{"formula": "interface of β-(InxGa1−x)2O3 (x = 0.125) with β-Al0.75In0.5Ga0.75O3, strained to β-AlIn0.25Ga0.75O3 (010)", "xc": "an ML model of a dielectric-dependent hybrid+SOC", "remark": "this method failed a lab check", "CBO (second layer relative to the first layer) [eV]": 0.19}
{"formula": "interface of β-Al1.25In0.5Ga0.25O3 with β-AlInxGa1−xO3 (x = 0.25), strained to β-In2O3 (−201)", "xc": "an ML model of a dielectric-dependent hybrid+SOC", "remark": "this method failed a lab check", "CBO (second layer relative to the first layer) [eV]": -0.14}